Estimated by a model fitted to DFT

We ran ML-estimated hybrid DFT (HSE06) on the complex formed by substitutional N on the O site and the Cl interstitial in anatase TiO2 in I4_1/amd (remark: shallow levels aren't counted) and found that its (2-/-) level relative to the valence band maximum is 3.41 eV.
We ran ML-hybrid DFT (HSE06) on the complex formed by substitutional Li on the Hf site and the Li interstitial in monoclinic HfO2 and found that its pairing energy (Fermi level in the middle of the gap, positive = bound) is 1.87 eV.
When Te migration by the interstitial mechanism in Al2O3 in C2/m (θ-phase, charge 0) is calculated with estimated DFT (r2SCAN), the migration barrier is 0.38 eV.
We ran estimated hybrid DFT (HSE06) on the complex formed by substitutional Pd and the vanadium interstitial in Si-I (remark: shallow levels aren't counted) and found that its acceptor ionization energy (-/0) is 0.93 eV.
When Mn on Ga's site next to Ta on Ga's site in zinc-blende GaAs in F-43m is calculated with ML-predicted hybrid DFT (HSE06), the pairing energy (Fermi level at the valence band maximum, positive = bound) is 0.22 eV.
We ran estimated hybrid DFT (HSE06) on the complex formed by substitutional C on the O site and the O self-interstitial in cubic In2O3 and found that its pairing energy (Fermi level at the host's own trapped hole's level, positive = bound) is -0.45 eV.
We ran surrogate hybrid DFT (HSE06) on the complex formed by substitutional Si on the N site and a N vacancy in alpha-GaN and found that its pairing energy (Fermi level at the conduction band minimum, positive = bound) is 0.87 eV.
When the complex formed by substitutional Mn on the Ga site and the N interstitial in β-Ga2O3 is calculated with surrogate hybrid DFT (HSE06) (remark: shallow levels aren't counted), the (2+/3+) level relative to the valence band maximum is 0.76 eV.
When the complex formed by the F interstitial and the vanadium interstitial in alpha-quartz SiO2 is calculated with ML-predicted hybrid DFT (HSE06) (remark: shallow levels aren't counted), the (+/2+) level relative to the valence band maximum is 0.13 eV.
We ran ML-hybrid DFT (HSE06) on the complex formed by substitutional Hf on the Zr site and the Ni interstitial in monoclinic ZrO2 in P2_1/c and found that its pairing energy (neutral defects, positive = bound) is 0.06 eV.
When the complex formed by substitutional As on the N site and substitutional Ti on the Al site in wurtzite AlN is calculated with ML-estimated hybrid DFT (HSE06), the pairing energy (Fermi level in the middle of the gap, positive = bound) is 0.47 eV.
When In on C's site next to N on C's site in 4H-SiC in P63mc is calculated with ML-estimated hybrid DFT (HSE06), the pairing energy (In_C[-] + N_C[+] -> (In_C–N_C)[0], positive = bound) is 0.82 eV.
When O on Zr's site next to interstitial O in HfZrO4 in Pc (an ordered alloy) is calculated with surrogate hybrid DFT (HSE06) (remark: shallow levels aren't counted), the (2-/0) level relative to the valence band maximum is 2.11 eV.
When He diffusing interstitially in zinc-blende InP in F-43m (q=0) is calculated with surrogate hybrid DFT (HSE06), the migration barrier is 0.79 eV.